Surrogate-model predictions for possibly hypothetical materials (not simulated directly)

Crystal & Method & Dipole-induced potential shift at the interface [eV] \\
\hline
KF(100) [Fm$\bar{3}$m] with a CdF$_2$(111) [Fm$\bar{3}$m] overlayer & ML-r²SCAN+rVV10 & 1.5 \\